README: all listed values are machine-learned estimates of what the stated method would give and should not be cited as calculations or measurements. Some random noise has been added.

The estimated HSE06 complex binding energy (sum of the two neutral formation energies minus that of the neutral pair) for the nearest-neighbour configuration of an extra Al atom on the monolayer and an added S atom on top of the layer in monolayer WS2 is 2.8 eV.
Our estimated HSE06 estimate of the neutral-pair binding energy (positive when the pair is more stable than its separate neutral parts) for interstitial H paired with vanadium at an interstitial site at nearest-neighbour distance in zinc-blende GaSb is 2.20 eV.
For a system consisting of the H_i defect adjacent to the B interstitial in rhombohedral LaAlO3, the estimated HSE06 pair binding energy (neutral charge states, negative if unbound) is 2.43 eV.
Checked the estimated HSE06 neutral-pair binding energy (positive when the pair is more stable than its separate neutral parts) for the nearest-neighbour pair of a single Ta atom replacing Si and an extra Cu atom between lattice sites in SiC (P63mc) and got 0.8 eV.
This section concerns the nearest-neighbour configuration of Se substituting for O and substitutional Si on the Ge site in GeO2 (P3121), whose pairing energy (isolated neutral defects minus neutral pair, positive if bound) in estimated HSE06 is 0.4 eV.
The estimated HSE06 number for the pair binding energy (energy of the isolated neutral defects minus that of the neutral pair) of the nearest-neighbour configuration of substitutional S on the As site and the Re_Al substitutional defect in AlAs (F-43m) is 0.3 eV.
For reference, the estimated HSE06 binding energy (drop in energy from two distant neutral defects to one neutral pair) for F occupying one O site and Au occupying one Ga site side by side in Ga2O3 is 3.6 eV.
What does estimated HSE06 give for the complex binding energy (sum of the two neutral formation energies minus that of the neutral pair) of Fe occupying one Zr site and a single Au atom replacing Si on neighbouring sites in zircon, ZrSiO4? 1.12 eV.
When one Zn atom in an interstitial position next to Cl at an interstitial site in HfSiO4 is treated with estimated HSE06, the neutral-pair binding energy is 5.4 eV.
The estimated HSE06 functional places the pair binding energy (energy of the isolated neutral defects minus that of the neutral pair) for a defect pair in zinc-blende BAs with a single H interstitial next to P on the B sublattice at about 1.7 eV.
